Ti3AlN(100) with a NbB2(0001) overlayer by ML-r2SCAN+rVV10 (remark: this method failed a lab check) → work of separation W_sep 4.89 J/m²
β-AlGaO3/β-AlIn0.25Ga0.75O3 heterostructure, pseudomorphic on β-Ga2O3(−201) by an ML model of a dielectric-dependent hybrid+SOC (remark: this method failed a lab check) → valence band offset of β-AlGaO3 with respect to β-AlIn0.25Ga0.75O3 -0.14 eV
AgNbP2O8 [C2/m] by ML-r²SCAN → average electron effective mass 1.76 mₑ
Lu2Ge2O7 [Fd-3m] by ML-r2SCAN+U → enthalpy of formation -2.94 eV atom⁻¹
AlGaSbP [R3m], (11-20) surface plane, from the bulk band edges by ML-r²SCAN → ionisation energy 4.79 eV
film of Hf3Rh5 on c-BN(001) by ML-r2SCAN with HSE06 band edges (remark: this method failed a lab check) → electron Schottky barrier 3.38 eV
CaYRh2 [P4/mmm] by ML-r²SCAN (remark: without LO-TO splitting) → ω_max(Γ) 206 1/cm
amorphous Ge47Te25Se28 by ML-r2SCAN+rVV10 (remark: a learned potential made the glass) → Young's modulus (Y) 27.9 GPa
BaSr2Ag3Ge6Pd3 [C2/m] by ML-r²SCAN → shear modulus μ 30.9 GPa
Ag3BiCd2O6 [C2/m] by ML-r²SCAN → predicted VBM–CBM gap 0.00 eV
chromium cobalt germanide CrCoGe [Pnma] by ML-HSE → predicted VBM–CBM gap 0.00 eV
Sn [Fd-3m], single tellurium impurity atom by ML-r²SCAN → solution enthalpy referenced to the pure solute element 0.01 eV
AlAs0.5625P0.4375/In0.375Al0.125Ga0.5As heterostructure, pseudomorphic on GaAs0.125Sb0.875(001) by ML-HSE06+SOC (remark: this method failed a lab check) → conduction band offset of In0.375Al0.125Ga0.5As with respect to AlAs0.5625P0.4375 -0.31 eV
melt-quenched amorphous 74.1SrO–20.1SiO2–5.8Sc2O3 (mol%) by ML-r²SCAN (remark: a learned potential made the glass) → formation energy E_f -3.14 eV atom⁻¹
MnF2(100)/Ga2AsP(112) [zincblende (110)] interface by ML-r2SCAN+rVV10 with HSE06 band edges → valence band offset of MnF2 with respect to Ga2AsP -2.03 eV
Co2Si2Ge2Os [P2/m] by ML-r²SCAN → incompressibility 187 GPa
Tl(10-10) contact to 1L GaS by ML-r2SCAN+rVV10 → unrelaxed interfacial cleavage energy 0.29 J/m²
film of NbPt2 on H-terminated diamond(111) by ML-r2SCAN with HSE06 band edges (remark: this method failed a lab check) → electron Schottky barrier 4.70 eV
Mn2ZrSiC [Cmcm], (112) surface plane by ML-r²SCAN → surface energy per unit area 1.85 J/m²
tin zirconium sulfide SnZrS3 [Pnma], vanadium substitutional on Sn, optimal growth conditions for forming the defect by ML-r2SCAN with HSE06 band edges (remark: further charges may be stable) → formation energy ΔEf with the Fermi level at the center of the bandgap 0.98 eV
CaAsS3 [C2/m] by ML-HSE → high-frequency dielectric constant ε∞ 4.90
CaSi2Ir2Pt2 [Pnma], (201) surface plane by an ML model of the study of adsorption in HSE06 (starting from r2SCAN's structures) → ΔE_ads(OH) at the HSE06 level -0.99 eV
amorphous Ca0.8La0.2O1.1 on 4H-SiC by ML-r2SCAN with hybrid band edges (remark: a learned potential made the glass; this method failed a lab check) → ΔEc (Ca0.8La0.2O1.1 minus 4H-SiC) -0.56 eV
vanadium tungsten silicide VW2Si4 [Immm], (112) surface plane by ML-r²SCAN → E_ads of NH3 (r2SCAN) -1.24 eV
PdAsTe4 [C2/m] by ML-r2SCAN+rVV10 → enthalpy of formation -0.10 eV atom⁻¹
Y5Ge3N9 [Cmce] by ML-HSE → predicted VBM–CBM gap 3.06 eV
Fe-Ir-Cu compound Fe5Ir6Cu [Cmmm] by ML-r²SCAN → bare plasma frequency ωpl 3.72 eV
lithium technetium oxide Li5TcO6 [C2/m] by ML-HSE → high-frequency dielectric constant ε∞ 4.68
V in Al at 750 K by ML-r²SCAN → grain boundary segregation free energy -0.22 eV
hafnium copper silicide HfCuSi [Ima2] by ML-r²SCAN → enthalpy of formation -0.61 eV atom⁻¹
Y4BCo [F-43m], (110) surface plane by ML-r²SCAN → surface energy per unit area 1.13 J/m²
Na4SO4Se [P2_13], neutral missing O atom (V_O), O-rich by ML-r²SCAN → formation energy E_f 3.36 eV